Machine-learning estimates, not calculations

* Im-3m Nb(100) on I-42d SiO2(101): ML-predicted r2SCAN+rVV10 (remark: this method failed a lab check: work of separation) work of separation (WoS) 2.65 J m⁻²